# Surrogate-model predictions for materials that may not exist

ML-r²SCAN+rVV10 run on Ta2CoFe3 (R-3m) finished: K_0 = 206 GPa
ML-DFT-r2SCAN run on Ag1 Au8 Mg8 Pd5 (P-6m2) finished: K_0 = 111 GPa